Properties predicted by machine learning for materials that may not exist.

Compound & Space group & Method & Refractive index at 589 nm (along c) \\
\hline
SrHfSnS$_5$ (strontium hafnium tin sulfide) & Imma & ML-r2SCAN+rVV10 shifted to the HSE06 gap & 2.87 \\
Li$_2$CO$_3$ & C2/c & ML-r2SCAN shifted to the HSE06 gap & 1.53 \\
KSC$_2$ & P4/mmm & ML-r2SCAN shifted to the HSE06 gap & 2.03 \\
PuLi2RbCl6 & #148 & ML-r2SCAN+rVV10 shifted to the HSE06 gap & 1.60 \\